BaCu2O2 (I41/amd), Mg on Cu's site, in the growth that favours it most by ML-r2SCAN with HSE06 band edges (remark: further charges may be stable) → formation energy for EF in the middle of the band gap 2.39 eV
AgCdInS3 (Cm), point defect V_S, in the growth that favours it most by ML-r2SCAN+rVV10 with HSE06 band edges (remark: further charges may be stable) → formation energy for EF in the middle of the band gap 1.55 eV
wurtzite-derived Mg2PN3, point defect Al_Mg, in the growth that favours it most by ML-r2SCAN with HSE06 band edges (remark: further charges may be stable) → formation energy for EF in the middle of the band gap 0.95 eV
Ag2CdSnSe4 (I-4), interstitial Cl by an ML model of the study of a defect (r2SCAN, against HSE06's band edges) (remark: further charges may be stable) → defect formation enthalpy at mid-gap EF under the growth conditions most favourable to the defect 1.72 eV